* Ba3 Ge3 In2 O12 (Ia-3d): ML-r²SCANh optical permittivity ε_opt 3.48
* O12 Y4 Zr3 (P-1), vacancy on the Y sublattice: ML-r²SCAN with HSE06 band edges (remark: further charges may be stable) (+1/0) donor level above the valence band 1.33 eV
* NaY2PaSiO8 (P-3m1): ML-r²SCANh estimated energy band gap 4.25 eV
* Ag3 Cd1 Cl8 Na3 (R-3m): ML-DFT (r2SCAN) effective hole mass 3.4 m₀
* Rb3SrCd2F9 (Cm): ML-DFT (r2SCAN) compression modulus 50.4 GPa
* S2 W1 (P63/mmc), N-for-S substitution, under the most favorable growth conditions for the defect: ML-r²SCAN+rVV10 with HSE06 band edges (remark: further charges may be stable) formation energy with the Fermi level at midgap 0.86 eV
* Ta3Lu/SiO2 stack: ML-DFT (r2SCAN) (remark: a learned potential made the glass) unrelaxed W_ad 2.86 J m⁻²
* Nb (110)/Ba2ZnN2 (001) interface: ML-r²SCAN+rVV10 with HSE06 band edges (remark: this method failed a lab check) Schottky barrier height for electrons 0.50 eV